formula, symmetry, case, theory, result
SmTa3O9, Pnma, -, ML-HSE06, reflectance below the gap 0.139
monoclinic Na₃ScF₆ (sodium hexafluoroscandate), "P2₁/c, no. 14", -, ML-DD-r2SCANH, excess of the least direct gap over the band gap by DD-r2SCANH 0.008 eV
trigonal TlPbGaF₆, "P312, no. 149", -, ML-r2SCAN, largest shear thickness coupling k2 3.7 %
triclinic YSn₂S₃O₁₆, "P1, no. 1", at 300 K, ML-r2SCAN, lattice thermal conductivity (c) 0.92 W/(m K)